ML estimates for materials that may not exist (not calculations):

Compound & Symmetry & System & Method & Result \\
\hline
NaYAg3Sc3S8 & R-3m & - & ML-r2SCAN+rVV10 & mean lattice thermal conductivity with one isotope of each element at 300 K by the Boltzmann equation in r2SCAN 1.14 W/(m K) \\
Y2NdInO6 & P21/c & at 300 K & ML-r2SCAN+U & isotopically pure lattice thermal conductivity 2.05 W/(m K) \\
Ca6 Cr1 La6 O18 Y1 & R-3, rhombohedral & for T = 300 K & ML-r2SCAN+U & isotopically pure lattice thermal conductivity 2.44 W/(m K) \\
Bi1 Cr1 Se3 & P4$_1$2$_1$2, tetragonal & temperature: 300 & ML-r2SCAN+rVV10 & mean lattice thermal conductivity with one isotope of each element at 300 K by the Boltzmann equation in r2SCAN 2.29 W/(m K) \\
Li2InPmTe4 & I-4 & - & ML-r2SCAN+rVV10 & mean lattice thermal conductivity with one isotope of each element at 300 K by the Boltzmann equation in r2SCAN 1.50 W/(m K) \\
C$_{14}$H$_{11}$N$_3$O$_4$ & P2$_1$, monoclinic & for T = 300 K & ML-r2SCAN+rVV10 & isotopically pure lattice thermal conductivity 1.46 W/(m K) \\
Cd16 S1 Se12 Te3 & P-3m1, trigonal & - & ML-r2SCAN & mean lattice thermal conductivity with one isotope of each element at 300 K by the Boltzmann equation in r2SCAN 1.41 W/(m K) \\
NaBe6Al4SbO15 & R3m & at 300 K & ML-r2SCAN & isotopically pure lattice thermal conductivity 16.6 W/(m K) \\
Al1 Er1 Te3 & R3c, rhombohedral & temperature: 300 & ML-r2SCAN & mean lattice thermal conductivity with one isotope of each element at 300 K by the Boltzmann equation in r2SCAN 1.90 W/(m K) \\
Al2 Bi1 O7 Ta1 & P-1, triclinic & for T = 300 K & ML-r2SCAN & isotopically pure lattice thermal conductivity 4.4 W/(m K) \\
C$_8$H$_6$IN$_3$ & Pna2$_1$, orthorhombic & for T = 300 K & ML-r2SCAN & isotopically pure lattice thermal conductivity 1.28 W/(m K) \\
Ca1 O7 P2 Sr1 & P-1, triclinic & for T = 300 K & ML-r2SCAN+U & isotopically pure lattice thermal conductivity 1.30 W/(m K) \\
O6 Pu1 Si2 & P-31m, trigonal & - & ML-r2SCAN & mean lattice thermal conductivity with one isotope of each element at 300 K by the Boltzmann equation in r2SCAN 18.0 W/(m K) \\
Be3As2 & P-4m2 & temperature: 300 & ML-r2SCAN & mean lattice thermal conductivity with one isotope of each element at 300 K by the Boltzmann equation in r2SCAN 17.4 W/(m K) \\
Al3 C4 O12 Ta1 & P2/c, monoclinic & for T = 300 K & ML-r2SCAN+U & isotopically pure lattice thermal conductivity 10.8 W/(m K) \\
SrCdO2 & P4/mmm & at 300 K & ML-r2SCAN & isotopically pure lattice thermal conductivity 6.1 W/(m K) \\
ordered SnSe$_{0.5}$S$_{0.5}$ & Pmn2$_1$, orthorhombic & for T = 300 K & ML-r2SCAN+rVV10 & isotopically pure lattice thermal conductivity 1.89 W/(m K) \\
CsYCdTe3 & Cmcm & at 300 K & ML-r2SCAN+rVV10 & isotopically pure lattice thermal conductivity 1.07 W/(m K) \\
Cs3NaRe2N6 & Cmc21 & temperature: 300 & ML-r2SCAN & mean lattice thermal conductivity with one isotope of each element at 300 K by the Boltzmann equation in r2SCAN 1.18 W/(m K) \\
Ga1 P1 S1 Zn1 & R3m, rhombohedral & - & ML-r2SCAN+rVV10 & mean lattice thermal conductivity with one isotope of each element at 300 K by the Boltzmann equation in r2SCAN 35 W/(m K) \\
Ca5 N5 Nb1 & Pbcm, orthorhombic & for T = 300 K & ML-r2SCAN & isotopically pure lattice thermal conductivity 4.2 W/(m K) \\
Cl6 Cs5 Tl1 & C2/m, monoclinic & - & ML-r2SCAN & mean lattice thermal conductivity with one isotope of each element at 300 K by the Boltzmann equation in r2SCAN 0.47 W/(m K) \\
ordered CdTe$_{0.25}$S$_{0.75}$ & I-42m, tetragonal & temperature: 300 & ML-r2SCAN+rVV10 & mean lattice thermal conductivity with one isotope of each element at 300 K by the Boltzmann equation in r2SCAN 4.6 W/(m K) \\
As1 Ba2 Mg1 Sb1 & Cmc2$_1$, orthorhombic & - & ML-r2SCAN+rVV10 & mean lattice thermal conductivity with one isotope of each element at 300 K by the Boltzmann equation in r2SCAN 2.03 W/(m K) \\
Ca1 Cs1 I3 & P6$_3$/mmc, hexagonal & for T = 300 K & ML-r2SCAN+U+rVV10 & isotopically pure lattice thermal conductivity 0.43 W/(m K) \\
Bi1 O3 Pr1 & R3c, rhombohedral & - & ML-r2SCAN+rVV10 & mean lattice thermal conductivity with one isotope of each element at 300 K by the Boltzmann equation in r2SCAN 2.89 W/(m K) \\
Ca2 Mg1 N6 Na4 Si2 & C2/m, monoclinic & - & ML-r2SCAN & mean lattice thermal conductivity with one isotope of each element at 300 K by the Boltzmann equation in r2SCAN 5.9 W/(m K) \\
Fe4 O10 P1 V1 & P2$_1$/c, monoclinic & for T = 300 K & ML-r2SCAN+rVV10 & isotopically pure lattice thermal conductivity 4.4 W/(m K) \\
Mg3 S2 Te1 & Cmc2$_1$, orthorhombic & temperature: 300 & ML-r2SCAN & mean lattice thermal conductivity with one isotope of each element at 300 K by the Boltzmann equation in r2SCAN 9.2 W/(m K) \\
Ca4 N8 Si1 Sn3 & R-3m, rhombohedral & for T = 300 K & ML-r2SCAN & isotopically pure lattice thermal conductivity 6.3 W/(m K) \\
La2Ga4O9 & Pbam & at 300 K & ML-r2SCAN & isotopically pure lattice thermal conductivity 2.17 W/(m K) \\
CaSn2S4 & Ama2 & at 300 K & ML-r2SCAN+rVV10 & isotopically pure lattice thermal conductivity 1.09 W/(m K) \\